Estimates, from a fitted model

Columns: ML-estimated compression modulus [GPa]; ML-estimated Debye temperature [K]; ML-estimated heat conductivity [W/(cm K)]; ML-estimated nanoindentation hardness [GPa]
ZnBi₂O₄, 57 240 0.0160 3.3
Zr3GeC2, 177 560 0.270 4.1
SrMn₂In₂, 45.9 230 0.0290 2.6
CeTmSi, 57 230 0.0326 3.6
CsRe2O6, 140 310 0.0398 9
Co₀.₀₃Fe₀.₉₇, 160 460 0.68 2.5
MnFeO2, 143 460 0.052 4.6
NbRuGe, 215 330 0.063 8.0
ordered Sr₁.₅Ca₀.₅GeO₃, 75 350 0.0159 5.8
Y₆P₅, 95 380 0.061 6.3
In₃Ag₇O₈, 108 220 0.0226 2.7
VB₆, 209 1100 0.413 26
ZrFeNi, 145 350 0.114 8
Y₂SrGa₂O₇, 146 500 0.0301 10
Ga4N, 77 320 0.144 4.3
Y₅P₃, 82 330 0.0483 5.0
Au₀.₁₆Pd₀.₈₄Te₂, 63 210 0.136 1.9
Bi(InO₂)₃, 148 360 0.0265 6.8
Al₀.₂Fe₀.₈HO₂, 146 610 0.058 6.7
GdS₃B, 67 310 0.0183 3.1
Ru₀.₉Ni₀.₁Au₁.₉₇, 202 220 0.242 2.3
TbScCu, 63 230 0.100 2.4
Yb₀.₀₈La₀.₉₂SiPt, 128 240 0.0441 5.6
Al₂Ge₂PbO₈ (C2/c), 73 360 0.0219 6.1
Tm₂Pt₂O₇, 217 390 0.056 12
W₃Sb₅.₃₆Se₁.₆₄, 115 260 0.0404 4.4
ZrPd₂, 151 240 0.177 3.2
Li2Pd3Se7, 41.6 200 0.0236 1.7
Cs6W3I4O10, 17.4 130 0.0083 1.5
YClSe, 30.5 220 0.0345 2.0
Gd₄S₆O, 86 280 0.0140 3.8
Cs1.1Rb0.9MgC2O6, 41.4 300 0.0149 3.4